| crystal | space group | system | theory | migration barrier [eV] |
|---|---|---|---|---|
| InTi3N3 | I41/amd | In migration by the vacancy mechanism, path: the easiest | ML-r²SCAN on a learned potential's paths | 0.73 |
| CaMg$_{6}$Zn$_{6}$ | P4/mmm | Mg hopping between interstitial positions, path: the easiest | ML-r²SCAN on a learned potential's paths | 0.17 |
| In$_{8}$SAs$_{7}$ | F$\bar{4}$3m | In hopping between interstitial positions, path: the easiest | ML-r²SCAN+rVV10 on a learned potential's paths | 0.62 |
| Ca$_{11}$Ga$_{3}$Ni$_{18}$Ag$_{3}$Ge$_{8}$ | Pmn2$_{1}$ | Ni vacancy migration, path: the easiest | ML-r²SCAN on a learned potential's paths | 1.01 |
| Mg4Ga3Al | I4/mcm | Al migration by the vacancy mechanism, path: the easiest | ML-r²SCAN on a learned potential's paths | 0.92 |
| B$_{3}$S$_{4}$ | Fd$\bar{3}$m | S vacancy migration, path: the easiest | ML-r²SCAN on a learned potential's paths | 1.79 |
| NbP | I4$_{1}$md | P hopping between interstitial positions, path: the easiest | ML-r²SCAN on a learned potential's paths | 1.15 |
| Li$_{8}$TiP$_{4}$ | P4$_{2}$mc | P hopping between interstitial positions, path: the easiest | ML-HSE06 on a learned potential's paths | 0.79 |
| TlNdSe$_{2}$ | R$\bar{3}$m | Tl vacancy migration, ion charge: 1, path: the easiest | ML-r²SCAN on a learned potential's paths | 0.97 |
| LiCl·H2O | Cmcm | H migration by the vacancy mechanism, charge: 1, path: the easiest | ML-HSE06 on a learned potential's paths | 0.27 |
| Ba$_{3}$Y$_{2}$O$_{5}$Se | P4/mmm | Ba hopping between interstitial positions, ion charge: 2, path: the easiest | ML-HSE06 on a learned potential's paths | 0.29 |
| SnBi$_{2}$S$_{4}$ | R$\bar{3}$m | S vacancy migration, ion charge: -2, path: the easiest | ML-r²SCAN+rVV10 on a learned potential's paths | 0.93 |
| LuB | P6/mmm | Lu vacancy migration, path: the easiest | ML-r²SCAN on a learned potential's paths | 1.55 |
| anti-ThCr2Si2-type La$_{2}$BiO$_{2}$ | - | O vacancy migration, path: the easiest | ML-r²SCAN on a learned potential's paths | 0.92 |
| Na$_{3}$NpHf$_{2}$N$_{6}$ | C2/m | Na vacancy migration, ion charge: 1, path: the easiest | ML-HSE06 on a learned potential's paths | 0.77 |
| RbKHgF6 | P3m1 | K migration by the vacancy mechanism, charge: 2, path: the easiest | ML-HSE06 on a learned potential's paths | 0.85 |
| CrCo$_{7}$ | Fm$\bar{3}$m | Co vacancy migration, path: the easiest | ML-r²SCAN on a learned potential's paths | 0.97 |
| Ba$_{3}$Au$_{2}$P$_{4}$ | C2/m | Au vacancy migration, path: the easiest | ML-r²SCAN on a learned potential's paths | 1.45 |
| AgCuIn$_{10}$S$_{16}$ | P$\bar{4}$m2 | In vacancy migration, ion charge: 1, path: the easiest | ML-r²SCAN+rVV10 on a learned potential's paths | 1.00 |
| PaTiO$_{4}$Cl | C2/m | Pa vacancy migration, ion charge: 3, path: the easiest | ML-r²SCAN on a learned potential's paths | 2.66 |
| WC-type HfN | - | N vacancy migration, path: the easiest | ML-r²SCAN on a learned potential's paths | 3.69 |
| CaMg$_{3}$Bi$_{3}$ | R3c | Ca hopping between interstitial positions, path: the easiest | ML-r²SCAN on a learned potential's paths | 0.58 |
| Ti$_{7}$WN$_{8}$ | Fm$\bar{3}$m | N vacancy migration, path: the easiest | ML-r²SCAN on a learned potential's paths | 3.31 |
| Ca$_{4}$IrO$_{6}$ | R$\bar{3}$c | O vacancy migration, path: the easiest | ML-r²SCAN on a learned potential's paths | 1.22 |
| Ba$_{3}$Sr$_{2}$V$_{4}$O$_{15}$ | P2$_{1}$2$_{1}$2$_{1}$ | Ba vacancy migration, ion charge: 2, path: the easiest | ML-HSE06 on a learned potential's paths | 1.22 |
| RbAlO2 | R-3m | Rb migration by the vacancy mechanism, charge: 1, path: the easiest | ML-r²SCAN on a learned potential's paths | 0.45 |
| Ba5ThNb4Se2O21 | I4/mmm | Ba migration by the vacancy mechanism, charge: 2, path: the easiest | ML-HSE06 on a learned potential's paths | 2.41 |
| FePd4 | I4/m | Pd migration by the vacancy mechanism, path: the easiest | ML-r²SCAN on a learned potential's paths | 0.87 |
| Cr3IrO7 | Cmcm | Cr migration by the vacancy mechanism, charge: 3, path: the easiest | ML-HSE06 on a learned potential's paths | 2.56 |
| Ag2ZnGeS4 | P6_3/m | V_{Ag} migration, ion charge: 1, path: the easiest | ML-r²SCAN on a learned potential's paths | 0.54 |
| Sr$_{5}$Sn$_{2}$As$_{6}$ | Pbam | As hopping between interstitial positions, path: the easiest | ML-r²SCAN+rVV10 on a learned potential's paths | 0.78 |
| Tb$_{5}$Ge$_{3}$B | P6$_{3}$/mcm | Ge hopping between interstitial positions, path: the easiest | ML-r²SCAN on a learned potential's paths | 0.54 |